Please note that all values here are machine-learned estimates of the indicated method's results, not actual calculations or measurements. Some random noise has been added.

Note that the estimated HSE06 cumulative binding energy for the BS3V complex in silicon (remark: all defects neutral) is about 9.5 eV.
Going by estimated HSE06, the overall cluster binding energy (all species neutral, positive when more stable than the fully separated parts) for a vacant site bordered by one Zn and two B in substitutional positions in Si should be about 3.1 eV.
Estimated HSE06 binding energy for Y substituting for Si and a single Ru atom replacing Ge on neighbouring sites in SiGe (F-43m) (remark: all defects neutral): about 2.0 eV.
Note that the estimated HSE06 binding energy (neutral pair relative to its separate neutral parts, positive if bound) for the 1NN complex of Au at a site normally held by Si with an extra Co atom between lattice sites in SiGe is about 1.4 eV.
When the F_Si substitutional defect in the first coordination shell of substitutional Te in silicon is treated with estimated HSE06, the defect-pair binding energy (all species neutral, positive for attraction) is 2.06 eV.
Applied to Re occupying one Ge site next to an extra Co atom between lattice sites in Ge (Fd-3m), estimated HSE06 gives the binding energy (energy released when two neutral defects form a neutral pair) as 1.7 eV.
Applied to a complex of an interstitial Hf atom and the La-on-Ge substitution at nearest-neighbour separation in germanium, estimated HSE06 gives the complex binding energy (sum of the two neutral formation energies minus that of the neutral pair) as 2.2 eV.
This section concerns Cu at an interstitial site trapped by the In2V complex in Si, whose neutral-interstitial binding energy in estimated HSE06 is 1.9 eV.
For a system consisting of the defect in silicon made by adding a single H interstitial to a dopant-vacancy complex of composition BiV (remark: all defects neutral), the estimated HSE06 stepwise interstitial binding energy is 2.3 eV.
